Machine-learning estimates, not calculations

surrogate HSE06 run on 2H-MoS2, nearest-neighbor pair of a fluorine atom at an interstitial site and a silicon atom occupying a molybdenum site finished: binding energy at E_F = mid-gap = 0.06 eV